Predictions of a model fitted to DFT for possibly hypothetical materials (not simulated directly)

Task: estimate the ML-HSE06 hybrid DFT result for YGaO₂(O₂) [#8].
Answer: electronic contribution to the polarizability 7.9 Å³ per formula unit

Task: estimate the ML-HSE06 hybrid DFT result for Y₁₀Bi₃RuO₂₄ [#21].
Answer: electronic contribution to the polarizability 57.8 Å³ per formula unit

Task: estimate the ML-r2SCAN meta-GGA result for CaO2 [I4/mmm].
Answer: electronic contribution to the polarizability 3.72 Å³ per formula unit

Task: estimate the ML-r²SCAN and r²SCAN+rVV10 result for K₂AgBiCl₆ [#225].
Answer: electronic contribution to the polarizability 32.2 Å³ per formula unit

Task: estimate the ML-HSE06 hybrid DFT result for NaBaBi [#189].
Answer: electronic contribution to the polarizability 20.6 Å³ per formula unit

Task: estimate the ML-HSE06 hybrid DFT result for BaYCuCrO₅ [#99].
Answer: electronic contribution to the polarizability 15.1 Å³ per formula unit

Task: estimate the ML-HSE06 hybrid DFT result for SnTe₂Se₆ [#12].
Answer: electronic contribution to the polarizability 47.9 Å³ per formula unit

Q: What does ML-PBEsol+U give for ScCu₂O₄ [#15]?
A: The electronic contribution to the polarizability is 12.0 Å³ per formula unit.